Estimates for ideal, clean interfaces

With estimated r²SCAN+rVV10, we obtain for the tetragonal Tb<sub>2</sub>O<sub>2</sub>Te(103)/rock-salt KH(110) interface a work of separation of 0.64 J/m². Calculations on the fluorite-type PtIn<sub>2</sub>(111)/α-Ta(110) interface with estimated r²SCAN+rVV10 yield a work of separation of 2.81 J/m².